These calculated values have been blurred a little, so none is exact.

According to approximate DFT-HSE06, the E_CBM - E(0/-2) for the scandium-scandium pair (Sc_Hf–Sc_Hf) in m-HfO2 equals about 4.25 eV.
With approximate DFT-HSE06, the E_CBM - E(-2/-3) for a vacancy of Ge next to interstitial F in diamond-cubic Ge (Fd-3m) is 0.44 eV.
The approximate DFT-HSE06 data give the E_CBM - E(+2/0) for O on As's site next to O on As's site in zinc-blende AlAs (F-43m) (remark: the host may rearrange around O_As–O_As(0)) as about 1.24 eV.
Turning to the oxygen-arsenic pair (O_C–As_C) in C (Fd-3m), the approximate DFT-HSE06 E_CBM - E(+2/+1) amounts to about 4.85 eV.
The value we adopt for the approximate PBE0 E_CBM - E(-1/-3) of F on O's site next to Mg on Si's site in alpha-quartz SiO2 (P3221) (remark: F_O–Mg_Si(-3) may not be converged; at or just beyond a band edge in HSE06) is about 0.31 eV.
Applied to the nitrogen-fluorine pair (N_O–F_O) in baddeleyite (ZrO2) (remark: F_O–N_O(+6) may not be converged; F_O–N_O(+5) may not be converged), approximate DFT-HSE06 gives the E_CBM - E(+6/+5) as 4.83 eV.
With the approximate DFT-HSE06 functional, the E_CBM - E(0/-1) for Ge on C's site next to P on C's site in C (Fd-3m) (remark: at or just beyond a band edge in HSE06) works out to 0.1 eV.
For the donor ionization energy (+1/0) for the fluorine-boron pair (F_i–B_Ga) in hexagonal GaN (remark: B_Ga–F_i(+1) can rearrange into a lower defect; B_Ga–F_i can rearrange into a lower defect; the host may rearrange around B_Ga–F_i(+1)), the approximate DFT-HSE06 value is 1.59 eV.
The approximate DFT-HSE06 value of the E_CBM - E(+2/0) for the arsenic-arsenic pair (As_Si–As_Si) in 4H-SiC (remark: a level of As_Si–As_Si(0) may be missing) is about -0.07 eV.
If you need the E_CBM - E(+2/+1) for Ga on Zr's site next to a vacancy of O in monoclinic ZrO2 (P21/c), approximate DFT-HSE06 gives about 4.6 eV.
For a system consisting of Al on B's site next to B on N's site in h-BN (P63/mmc) (remark: Al_B–B_N(+4) may not be converged; Al_B–B_N(+3) may not be converged), the approximate DFT-HSE06 E_CBM - E(+4/+3) is about 5.2 eV.
Within approximate DFT-HSE06, the E_CBM - E(0/-2) for S on O's site next to Sn on Hf's site in monoclinic HfO2 (P21/c) (remark: a level of S_O–Sn_Hf may be missing) comes to about 1.06 eV.
With approximate DFT-HSE06, the E_CBM - E(-1/-2) for the zinc-lithium pair (Zn_Ga–Li_Zn) in Ga1 In1 O4 Zn1 (P2/m, ordered alloy phase) is 1.79 eV.
